Estimated by a model fitted to DFT

According to ML-r2SCAN+rVV10, Fd-3m MgCu2(110) on Pm-3m NbIr3(110) has a work of separation of 4.7 J/m². At the ML-r2SCAN+rVV10 level, P2_1/m Nb2Se3(10-1) on a R-3m BaGeF6(10-10) substrate (remark: this method failed a lab check: work of separation) shows a work of separation of 0.31 J/m².